Estimates for ideal, clean interfaces

With surrogate r²SCAN+rVV10, we obtain for cubic TaN(100) grown on C15 ScNi2(100) a work of separation of 2.4 J/m^2. Calculations on TaN(10-10) [P-62m] grown on rhombohedral Ga2O3(0001) with surrogate r²SCAN+rVV10 (remark: this method failed a lab check: work of separation) yield a work of separation of 3 J/m^2. With surrogate r²SCAN+rVV10, we obtain for tetragonal BaNb4O6(001) grown on cubic RbGeI3(100) (remark: this method failed a lab check: work of separation) a work of separation of 0.5 J/m^2. Calculations on tetragonal V3B2(100) grown on hexagonal WC(10-10) with surrogate r²SCAN+rVV10 yield a work of separation of 6.1 J/m^2. With surrogate r²SCAN+rVV10, we obtain for rhombohedral Sr2NI(10-14) grown on rhombohedral RbYS2(10-14) a work of separation of 1 J/m^2. Calculations on monoclinic ZnWO4(110) grown on rhombohedral MgB9N(10-11) with surrogate r²SCAN+rVV10 yield a work of separation of 2.3 J/m^2. With surrogate r²SCAN+rVV10, we obtain for rhombohedral NaErS2(0001) grown on tetragonal SrO2(001) a work of separation of 0.4 J/m^2. Calculations on Cmc21 Sr2Nb2O7(010) on F-43m GaP(100) with surrogate r²SCAN+rVV10 yield a work of separation of 0.6 J/m^2. With surrogate r²SCAN+rVV10, we obtain for TiSi2(001) [Cmcm] grown on monoclinic LaVO4(010) (remark: this method failed a lab check: work of separation) a work of separation of 1.1 J/m^2. Calculations on Zn(0001) deposited on SnO2(101) (rutile type) with surrogate r²SCAN+rVV10 (remark: this method failed a lab check: a work of adhesion's change between two substrates) yield a work of separation of 1.4 J/m^2. Calculations on hexagonal Cd(0001) grown on fcc Pd(100) with surrogate r²SCAN+rVV10 yield a work of separation of 3.1 J/m^2. With surrogate r²SCAN+rVV10, we obtain for Cmcm LaRh(010) on P63/mmc Li3As(10-11) (remark: this method failed a lab check: work of separation) a work of separation of 1 J/m^2. With surrogate r²SCAN+rVV10, we obtain for cubic AlAs(100) grown on spinel Co3O4(100) a work of separation of 3.3 J/m^2. Calculations on L10 NbIr(110) grown on cubic SrTiO3(100) with surrogate r²SCAN+rVV10 (remark: this method failed a lab check: work of separation) yield a work of separation of 3 J/m^2. With surrogate r²SCAN+rVV10, we obtain for P2/c YTaO4(001) on R-3c Cr2O3(01-12) a work of separation of 2.4 J/m^2. Calculations on tetragonal WSi2(001) grown on orthorhombic Ca3VN3(100) with surrogate r²SCAN+rVV10 (remark: this method failed a lab check: work of separation) yield a work of separation of 1.3 J/m^2. Calculations on orthorhombic Pt3Ge2(100) grown on cubic CeO2(111) with surrogate r²SCAN+rVV10 (remark: this method failed a lab check: work of separation) yield a work of separation of 1.4 J/m^2. Calculations on orthorhombic BaTiO3(010) grown on tetragonal BaHfN2(001) with surrogate r²SCAN+rVV10 yield a work of separation of 0.7 J/m^2. Calculations on R-3 Pd20Te7(11-20) on P4/nmm PaAs2(001) with surrogate r²SCAN+rVV10 yield a work of separation of 1.7 J/m^2. Calculations on cubic NaBr(110) grown on rhombohedral SrZrN2(10-14) with surrogate r²SCAN+rVV10 yield a work of separation of 0.4 J/m^2. With surrogate r²SCAN+rVV10, we obtain for orthorhombic ZrGe2(001) grown on rock-salt HgPo(100) a work of separation of 1.1 J/m^2. With surrogate r²SCAN+rVV10, we obtain for cubic Ti2C(100) grown on orthorhombic OsP2(101) (remark: this method failed a lab check: work of separation) a work of separation of 4.1 J/m^2. With surrogate r²SCAN+rVV10, we obtain for B2 VTc(110) grown on cubic AgBr(100) (remark: this method failed a lab check: work of separation) a work of separation of 1.7 J/m^2. With surrogate r²SCAN+rVV10, we obtain for cubic TiIr3(100) grown on rhombohedral CdCN2(11-20) (remark: this method failed a lab check: work of separation) a work of separation of 2.3 J/m^2. Calculations on cubic LaPb3(111) grown on orthorhombic Sr2PdO3(001) with surrogate r²SCAN+rVV10 (remark: this method failed a lab check: work of separation) yield a work of separation of 0.8 J/m^2. Calculations on I4/mmm ZrAl3(001) on Pm-3m MgPd(111) with surrogate r²SCAN+rVV10 yield a work of separation of 3.3 J/m^2. With surrogate r²SCAN+rVV10, we obtain for Pnma NiSi(001) on Fm-3m NdSb(100) a work of separation of 1.7 J/m^2. With surrogate r²SCAN+rVV10, we obtain for orthorhombic Ba2ZnBi2(010) grown on tetragonal CsAuCl3(001) a work of separation of 0.6 J/m^2. With surrogate r²SCAN+rVV10, we obtain for orthorhombic PtO2(100) grown on tetragonal Si3Ge(112) [diamond structure (110)] a work of separation of 4.2 J/m^2. Calculations on P63/mmc NiSb(0001) on Fm-3m Rh(100) with surrogate r²SCAN+rVV10 yield a work of separation of 4.2 J/m^2. Calculations on I41md NbP(101) on R-3m Sr2NI(0001) with surrogate r²SCAN+rVV10 (remark: this method failed a lab check: work of separation) yield a work of separation of 0.2 J/m^2. With surrogate r²SCAN+rVV10, we obtain for cubic RuAl(100) grown on hexagonal Tm(0001) a work of separation of 5.1 J/m^2.